(110)-oriented Ag2BeSiSe4 surface (I-4), from the bulk band edges / ML-hybrid DFT (HSE06) / IP 6.26 eV
Nb2CP (P63/mmc), pair of C_P and P_C antisite defects, charge: 0 / ML-DFT (r2SCAN) / ΔE for site exchange of a nearby atom pair 3.35 eV
Rb2PbNb2O7 (Imm2) / ML-DFT (r2SCAN) / electron effective mass m* 1.28 m₀
Mg2MnHfO6 (R3) / ML-r2SCAN+U / electron effective mass m* 2.37 m₀
BP(001) covered by Mg2Y / ML-r2SCAN with HSE06 band edges (remark: this method failed a lab check) / Schottky barrier to the conduction band 0.84 eV
Hf4RuRh3 (I4/mmm) / ML-DFT (r2SCAN) / ħω_p 5.06 eV
rhombohedral RbTmS2(10-14)/orthorhombic CsS(101) heterointerface / ML-r2SCAN+rVV10 with HSE06 band edges (remark: 4f levels left out) / valence band discontinuity ΔE_v (positive if higher in the film) -0.16 eV
In2NbRh4Ga3 (P-4m2) / ML-DFT (r2SCAN) / ħω_p 2.80 eV
(21-30)-oriented scandium phosphide surface (P63mc), from the bulk band edges / ML-hybrid DFT (HSE06) / IP 5.00 eV
Co4Ti5 (I4/mmm) / ML-DFT (r2SCAN) / incompressibility 155 GPa
CoRu2O6 (P321), neutral oxygen-site vacancy, O-rich / ML-DFT (r2SCAN) / defect formation enthalpy ΔH_f 3.28 eV
ZnO(10-10) covered by Fe3Pt / ML-DFT (r2SCAN) / interface energy 2.23 J m⁻²
amorphous 66.3SrO·30.1SiO2·3.6La2O3 / ML-hybrid DFT (HSE06) (remark: a learned potential made the glass) / estimated band gap E_g including band-tail states 4.75 eV
cubic Cu(110)/orthorhombic Sb2S3(101) stack / ML-r2SCAN+rVV10 with HSE06 band edges (remark: this method failed a lab check) / Schottky barrier to the conduction band 0.63 eV
Cs2K5O2Br3 (I4/mmm) / ML-r2SCAN+rVV10 / E_form -1.63 eV atom⁻¹
amorphous Sb43Ge8La49 / ML-DFT (r2SCAN) (remark: a learned potential made the glass) / ε_s 24.4
Rb2VI5Br (Cm) / ML-r2SCAN+U+rVV10 / ħω_p 0.78 eV
NiIrPdW (P-1) / ML-DFT (r2SCAN) / shear modulus μ 114 GPa
VRuBe2 (I4/mmm) / ML-DFT (r2SCAN) / E_form -0.27 eV atom⁻¹
ZnThN2 (P3m1) / ML-DFT (r2SCAN) / r2SCAN high-frequency relative permittivity 7.37
amorphous Ga9Sb6Te46Se39 / ML-r2SCAN+D3 (remark: a learned potential made the glass) / estimated E_gap (excl. tail states) 1.00 eV
YAlB4 (P4/mmm) / ML-r2SCAN+rVV10 / estimated energy band gap 0.00 eV
Os(0001)–Pb-terminated PbTiO3(100) interface / ML-r2SCAN+rVV10 with HSE06 band edges / Schottky barrier to the conduction band 1.11 eV
YHf5Fe5 (R3m) / ML-DFT (r2SCAN) / electrical resistivity at 300 K 53 uOhm cm